Estimates for ideal, clean interfaces

formula; method; remark; result
NaCl-type TbN(100) with a NaCl-type PaN(100) overlayer; surrogate r2SCAN+rVV10; this method failed a lab check: work of separation; work of separation per unit area 3.47 J/m^2
C2/m HgCdO2(010) on Cmcm CsCuO(110); surrogate r2SCAN+rVV10; -; work of separation per unit area 0.5 J/m^2
cubic NaCl(100) with a tetragonal ZnGeAs2(100) overlayer; surrogate r2SCAN+rVV10; -; work of separation per unit area 0.2 J/m^2
Fm-3m RbF(100) on Cmcm NaAlF4(010); surrogate r2SCAN+rVV10; -; work of separation per unit area 0.37 J/m^2
monoclinic ZnSiO3(110) with a tetragonal Dy2O2Te(101) overlayer; surrogate r2SCAN+rVV10; -; work of separation per unit area 1.12 J/m^2
413 MAX phase AlTi4N3(0001) with a tetragonal SrGa4(112) overlayer; surrogate r2SCAN+rVV10; -; work of separation per unit area 3.1 J/m^2
cubic GaAs(110) with a tetragonal Pt2Si(101) overlayer; surrogate r2SCAN+rVV10; this method failed a lab check: work of separation; work of separation per unit area 1.5 J/m^2
interface between Ce(001) and Ti-terminated Ti2AlN(0001); surrogate r2SCAN+rVV10; this method has passed no lab check, and failed one on pairs that react; interface separation energy 2.9 J/m^2
face-centered cubic Pd(111) with a cubic BaMoO3(110) overlayer; surrogate r2SCAN+rVV10; -; work of separation per unit area 1.68 J/m^2
PuBr3-type DyCl3(001) with a hexagonal SrCuAs(0001) overlayer; surrogate r2SCAN+rVV10; -; work of separation per unit area 0.73 J/m^2
layered perovskite Ca3Ti2O7(100) with a defect chalcopyrite ZnAl2Se4(100) overlayer; surrogate r2SCAN+rVV10; -; work of separation per unit area 0.36 J/m^2
Pm-3m TiIr3(110) on Fm-3m CdF2(110); surrogate r2SCAN+rVV10; this method failed a lab check: work of separation; work of separation per unit area 1.98 J/m^2
orthorhombic Pd7Se4(010) with a trigonal Ni2In3(10-10) overlayer; surrogate r2SCAN+rVV10; -; work of separation per unit area 2.46 J/m^2
body-centered cubic Mo(100) with a CaF2-type NiSi2(110) overlayer; surrogate r2SCAN+rVV10; -; work of separation per unit area 4.32 J/m^2
marcasite-type OsSb2(010) with a tetragonal TaO2(101) overlayer; surrogate r2SCAN+rVV10; this method failed a lab check: work of separation; work of separation per unit area 1.39 J/m^2
P63/mmc C(0001) on Pnma SnSe(100); surrogate r2SCAN+rVV10; this method failed a lab check: work of separation; work of separation per unit area 0.28 J/m^2